# Properties predicted by machine learning for materials that may not exist

With ML-r²SCAN with HSE06's shift, we obtain for glassy Se0.73La0.19S0.08 (remark: a learned potential made the glass; this method failed a lab check) an estimated optical band gap Eg from the Tauc plot of 1.66 eV.
With ML-r²SCAN with HSE06's shift, we obtain for glassy silicon magnesium oxynitride (Si0.96Mg0.04O1.307N0.436) (remark: a learned potential made the glass; this method failed a lab check) an estimated optical band gap Eg from the Tauc plot of 5.65 eV.
With ML-r²SCAN with HSE06's shift, we obtain for glassy Y0.46Ti0.44Si0.1O1.77 (remark: a learned potential made the glass; this method failed a lab check) an estimated optical band gap Eg from the Tauc plot of 4.42 eV.
Calculations on glassy Se0.89Zr0.07Sn0.04 with ML-r²SCAN with HSE06's shift (remark: a learned potential made the glass; this method failed a lab check) yield an estimated optical band gap Eg from the Tauc plot of 1.36 eV.
With ML-r²SCAN with HSE06's shift, we obtain for glassy Se0.68Sb0.16In0.1Zr0.06 (remark: a learned potential made the glass; this method failed a lab check) an estimated optical band gap Eg from the Tauc plot of 1.29 eV.
Calculations on glassy Sn0.46Ga0.29Si0.25O1.86 with ML-r²SCAN with HSE06's shift (remark: a learned potential made the glass; this method failed a lab check) yield an estimated optical band gap Eg from the Tauc plot of 3.05 eV.
Calculations on amorphous HfZrSiAlOxNy (Hf:Zr:Si:Al = 35:33:16:16, O:N = 31:69) with ML-r²SCAN with HSE06's shift (remark: a learned potential made the glass; this method failed a lab check) yield an estimated optical band gap Eg from the Tauc plot of 3.15 eV.
Calculations on glassy Al0.48Y0.46Ti0.06O1.53 with ML-r²SCAN with HSE06's shift (remark: a learned potential made the glass; this method failed a lab check) yield an estimated optical band gap Eg from the Tauc plot of 4.63 eV.
With ML-r²SCAN with HSE06's shift, we obtain for glassy La0.34Al0.27Zr0.21Hf0.18O1.7 (remark: a learned potential made the glass; this method failed a lab check) an estimated optical band gap Eg from the Tauc plot of 5.47 eV.
Calculations on glassy Ta0.66Si0.21Mg0.13O2.2 with ML-r²SCAN with HSE06's shift (remark: a learned potential made the glass; this method failed a lab check) yield an estimated optical band gap Eg from the Tauc plot of 4.85 eV.
With ML-r²SCAN with HSE06's shift, we obtain for amorphous Al73Si14B13 oxide (remark: a learned potential made the glass; this method failed a lab check) an estimated optical band gap Eg from the Tauc plot of 6.00 eV.
Calculations on amorphous Co92B8 oxide with ML-r²SCAN with HSE06's shift (remark: a learned potential made the glass; this method failed a lab check) yield an estimated optical band gap Eg from the Tauc plot of 3.65 eV.
Calculations on glassy Zr0.77Al0.13Zn0.1O1.84 with ML-r²SCAN with HSE06's shift (remark: a learned potential made the glass; this method failed a lab check) yield an estimated optical band gap Eg from the Tauc plot of 5.16 eV.
With ML-r²SCAN with HSE06's shift, we obtain for glassy Al0.45Y0.31Si0.24O1.62 (remark: a learned potential made the glass; this method failed a lab check) an estimated optical band gap Eg from the Tauc plot of 6.12 eV.
With ML-r²SCAN with HSE06's shift, we obtain for glassy Se0.52Ge0.2Te0.16Si0.12 (remark: a learned potential made the glass; this method failed a lab check) an estimated optical band gap Eg from the Tauc plot of 1.24 eV.
With ML-r²SCAN with HSE06's shift, we obtain for amorphous Te82Sb9Zr6Zn3 oxide (remark: a learned potential made the glass; this method failed a lab check) an estimated optical band gap Eg from the Tauc plot of 3.58 eV.
Calculations on amorphous Ta57Si43 oxide with ML-r²SCAN with HSE06's shift (remark: a learned potential made the glass; this method failed a lab check) yield an estimated optical band gap Eg from the Tauc plot of 5.01 eV.
With ML-r²SCAN with HSE06's shift, we obtain for glassy hafnium barium oxynitride (Hf0.61Ba0.39O0.613N0.664) (remark: a learned potential made the glass; this method failed a lab check) an estimated optical band gap Eg from the Tauc plot of 3.01 eV.
With ML-r²SCAN with HSE06's shift, we obtain for glassy silicon aluminum barium oxynitride (Si0.51Al0.35Ba0.14O0.533N0.768) (remark: a learned potential made the glass; this method failed a lab check) an estimated optical band gap Eg from the Tauc plot of 4.49 eV.
Calculations on glassy Al0.7Ge0.24W0.06O1.71 with ML-r²SCAN with HSE06's shift (remark: a learned potential made the glass; this method failed a lab check) yield an estimated optical band gap Eg from the Tauc plot of 4.75 eV.
Calculations on glassy Nb0.58Sr0.3Si0.12O1.99 with ML-r²SCAN with HSE06's shift (remark: a learned potential made the glass; this method failed a lab check) yield an estimated optical band gap Eg from the Tauc plot of 4.50 eV.
With ML-r²SCAN with HSE06's shift, we obtain for amorphous Zr13S62Te25 (remark: a learned potential made the glass; this method failed a lab check) an estimated optical band gap Eg from the Tauc plot of 1.10 eV.
Calculations on glassy silicon lanthanum calcium oxynitride (Si0.54La0.28Ca0.18O0.593N0.725) with ML-r²SCAN with HSE06's shift (remark: a learned potential made the glass; this method failed a lab check) yield an estimated optical band gap Eg from the Tauc plot of 4.01 eV.
Calculations on glassy Ba0.6La0.4O1.2 with ML-r²SCAN with HSE06's shift (remark: a learned potential made the glass; this method failed a lab check) yield an estimated optical band gap Eg from the Tauc plot of 3.98 eV.